ZnCoAl4O8 (F-43m, no. 216), calculated at 300 K by ML-DFT-r2SCAN -> lattice contribution to thermal conductivity in the isotopically pure limit 30.0 W m-1 K-1
K4TlF5 (I4/m), at 300 K by ML-DFT-r2SCAN -> lattice contribution to thermal conductivity in the isotopically pure limit 1.45 W m-1 K-1
KRhSeS (R3m, no. 160), calculated at 300 K by ML-r2SCAN+rVV10 -> lattice contribution to thermal conductivity in the isotopically pure limit 8.4 W m-1 K-1
KLiAlAgS3 (Cmmm) by ML-DFT-r2SCAN -> isotope-pure κph at T = 300 K, averaged over directions (BTE, r2SCAN) 0.91 W m-1 K-1
FeSbMoO6 (P4_2nm, no. 102), calculated at 300 K by ML-r2SCAN+U -> lattice contribution to thermal conductivity in the isotopically pure limit 13.2 W m-1 K-1
LiPaO3 (Pnma, no. 62), calculated at 300 K by ML-DFT-r2SCAN -> lattice contribution to thermal conductivity in the isotopically pure limit 3.4 W m-1 K-1
La2BeTiS6 (P2_1/c, no. 14), calculated at 300 K by ML-DFT-r2SCAN -> lattice contribution to thermal conductivity in the isotopically pure limit 1.67 W m-1 K-1
CaSiO3 (Pbcn), at 300 K by ML-DFT-r2SCAN -> lattice contribution to thermal conductivity in the isotopically pure limit 3.2 W m-1 K-1
stannite Ag2CdSnS4 by ML-DFT-r2SCAN -> isotope-pure κph at T = 300 K, averaged over directions (BTE, r2SCAN) 0.78 W m-1 K-1
MgAgSb (I-4c2) by ML-DFT-r2SCAN -> isotope-pure κph at T = 300 K, averaged over directions (BTE, r2SCAN) 0.82 W m-1 K-1
MnSeO4 (Cmcm), at 300 K by ML-r2SCAN+U -> lattice contribution to thermal conductivity in the isotopically pure limit 4.0 W m-1 K-1
Rb2BrClF8 (P222_1, no. 17), calculated at 300 K by ML-DFT-r2SCAN -> lattice contribution to thermal conductivity in the isotopically pure limit 0.54 W m-1 K-1